Neural-network predictions for known or invented materials (not calculations).

| Crystal | Space group | System | Functional | Electron work function [eV] |
|---|---|---|---|---|
| Zr2NbCo2 | Immm | (013) surface | ML-r²SCAN | 3.93 |